Approximate values from a learned model for known or invented materials (not simulated directly).

Q: What does an ML model of a learned potential give for non-crystalline Si-Ti-O-N (cation ratio Si:Ti = 63:37, N/(N+O) = 0.22)?
A: The mass per unit volume is 3.0 g/cm^3.

Q: What does an ML model of a learned potential give for non-crystalline Al-Ge-Sr-O-N (cation ratio Al:Ge:Sr = 41:40:19, N/(N+O) = 0.3)?
A: The mass per unit volume is 3.7 g/cm^3.

Task: estimate the ML model of a learned potential result for non-crystalline Mg₀.₅₂Al₀.₂₃Ta₀.₂Si₀.₀₅Ox.
Answer: mass per unit volume 4.5 g/cm^3

Q: What does an ML model of a learned potential give for non-crystalline Au–Ga–Sb–Te (28 at.% Au, 7 at.% Ga, 28 at.% Sb and 37 at.% Te)?
A: The mass per unit volume is 5.8 g/cm^3.

Task: estimate the ML model of a learned potential result for amorphous Sb56Ta44 oxynitride with 32% N.
Answer: mass per unit volume 6.1 g/cm^3

Task: estimate the ML model of a learned potential result for non-crystalline Ti₀.₄₃Si₀.₃₃Sc₀.₂₄Ox.
Answer: mass per unit volume 3.4 g/cm^3

Q: What does an ML model of a learned potential give for non-crystalline Ta₀.₄₃La₀.₄Al₀.₁₇Ox?
A: The mass per unit volume is 6.1 g/cm^3.

Task: estimate the ML model of a learned potential result for non-crystalline Si–Sb–Se (13 at.% Si, 54 at.% Sb and 33 at.% Se).
Answer: mass per unit volume 5.0 g/cm^3

Q: What does an ML model of a learned potential give for non-crystalline Si₀.₄₉La₀.₃₃Sr₀.₁₈Ox?
A: The mass per unit volume is 4.2 g/cm^3.

Task: estimate the ML model of a learned potential result for non-crystalline Al-La-Ti-O-N (cation ratio Al:La:Ti = 54:36:10, N/(N+O) = 0.19).
Answer: mass per unit volume 4.5 g/cm^3

Task: estimate the ML model of a learned potential result for non-crystalline Ge-Mg-O-N (cation ratio Ge:Mg = 79:21, N/(N+O) = 0.05).
Answer: mass per unit volume 3.5 g/cm^3

Task: estimate the ML model of a learned potential result for amorphous Si24Te76.
Answer: mass per unit volume 4.6 g/cm^3

Q: What does an ML model of a learned potential give for amorphous Al74Sc15La11 oxide?
A: The mass per unit volume is 3.6 g/cm^3.

Task: estimate the ML model of a learned potential result for amorphous Al56As44 oxynitride with 16% N.
Answer: mass per unit volume 3.5 g/cm^3

Task: estimate the ML model of a learned potential result for non-crystalline Ti-Si-Y-O-N (cation ratio Ti:Si:Y = 57:30:13, N/(N+O) = 0.28).
Answer: mass per unit volume 4.0 g/cm^3

Task: estimate the ML model of a learned potential result for amorphous As93La7 oxide.
Answer: mass per unit volume 3.8 g/cm^3